Surrogate-model predictions

We ran ML-estimated r2SCAN+rVV10 on a Fm3̄m Fe₃Si(111)/Cmmm Ta₅B₆(010) junction and found that its interfacial work of separation is 4.9 J/m^2.
We ran ML-estimated r2SCAN+rVV10 on a P6₂22 TaGe₂(0001)/R3̄m KSmS₂(101̄4) junction (remark: this method failed a lab check: work of separation) and found that its interfacial work of separation is 1 J/m^2.